Predictions of a model fitted to DFT for possibly hypothetical materials (not calculations)

BaCrSi3P2N4 (space group P21/c) | ML-r2SCAN + spin-orbit coupling | conduction spin splitting: 0.0 meV